1. monoclinic ordered Sr$_{1.5}$Ca$_{1.5}$Sn$_2$Pd$_4$ (Cm, #8): ML-r2SCAN meta-GGA Poisson ratio 0.335
2. La6OsCl10 (P-1): ML-r2SCAN+rVV10 Poisson ratio 0.285
3. orthorhombic ordered SrSe$_{0.2}$S$_{0.8}$ (Immm, #71): ML-r2SCAN+rVV10 Poisson ratio 0.228
4. MgPtAu2 (P4/mmm): ML-r2SCAN meta-GGA Poisson ratio 0.336
5. tetragonal Ta$_4$NiAl (P4/mcc, #124): ML-r2SCAN meta-GGA Poisson ratio 0.257
6. triclinic B$_{20}$H$_{32}$Ag$_2$Br$_6$O$_6$Ta$_2$ (P$\bar{1}$, #2): ML-r2SCAN+rVV10 Poisson ratio 0.305
7. tetragonal Pd$_4$FeW$_5$ (P4/mmm, #123): ML-r2SCAN meta-GGA Poisson ratio 0.314
8. tetragonal HfTi$_8$ (I4/mmm, #139): ML-r2SCAN meta-GGA Poisson ratio 0.340
9. orthorhombic PdCaSn$_2$ (Cmcm, #63): ML-r2SCAN meta-GGA Poisson ratio 0.326
10. Zr2MnCu2S7 (P-3m1): ML-r2SCAN+rVV10 Poisson ratio 0.301
11. orthorhombic SrCeO$_2$Br (Cmc2$_1$, #36): ML-r2SCAN+U Poisson ratio 0.318
12. BaCdIn2F10 (I4/mmm): ML-r2SCAN meta-GGA Poisson ratio 0.332
13. hexagonal SrPtGa (P$\bar{6}$m2, #187): ML-r2SCAN meta-GGA Poisson ratio 0.354
14. cubic Mg$_{10}$Mn$_{13}$C$_{18}$ (I$\bar{4}$3m, #217): ML-r2SCAN meta-GGA Poisson ratio 0.240
15. trigonal BaLaRh$_2$Al$_4$ (P3m1, #156): ML-r2SCAN meta-GGA Poisson ratio 0.289
16. hexagonal Ti$_6$RuP$_2$ (P$\bar{6}$2m, #189): ML-r2SCAN meta-GGA Poisson ratio 0.287